Neural-network predictions.

We ran ML-r2SCAN+rVV10 and r2SCAN on MgBaTe2 in R-3m, #166 and found that its electron effective mass including polaronic renormalisation is 0.5 mₑ.
We ran ML-r2SCAN+rVV10 and r2SCAN on AlAsSe4 in C2/c, #15 and found that its electron effective mass including polaronic renormalisation is 0.7 mₑ.
When Na3LiGeS4 in P-421c is calculated with ML-r2SCAN+rVV10 and r2SCAN, the electron effective mass including polaronic renormalisation is 1.0 mₑ.
We ran ML-r2SCAN+rVV10 and r2SCAN on Rb5Se2Br in I4/mcm, #140 and found that its electron effective mass including polaronic renormalisation is 0.6 mₑ.
When Ca2Sr2H6BrCl in Imm2, #44 is calculated with ML-r²SCAN, the electron effective mass including polaronic renormalisation is 1.6 mₑ.
When LaAgF4 in P4/mmm is calculated with ML-r²SCAN, the electron effective mass including polaronic renormalisation is 1.5 mₑ.
We ran ML-r²SCAN on Ca6TeS2O3 in P3_121, #152 and found that its electron effective mass including polaronic renormalisation is 0.8 mₑ.
We ran ML-r2SCAN+rVV10 and r2SCAN on Bi9V4Mg15Ca2F27 in Pnma, #62 and found that its electron effective mass including polaronic renormalisation is 0.7 mₑ.
We ran ML-r²SCAN on Ac2AuMgO4 in P2/m and found that its electron effective mass including polaronic renormalisation is 0.8 mₑ.
When LaMoN3 in R3c is calculated with ML-r²SCAN, the electron effective mass including polaronic renormalisation is 1.2 mₑ.
We ran ML-r2SCAN+rVV10 and r2SCAN on In7BAs8 in F-43m, #216 and found that its electron effective mass including polaronic renormalisation is 0.04 mₑ.
We ran ML-r²SCAN on Bi2O2(SeO3) in P1 and found that its electron effective mass including polaronic renormalisation is 1.9 mₑ.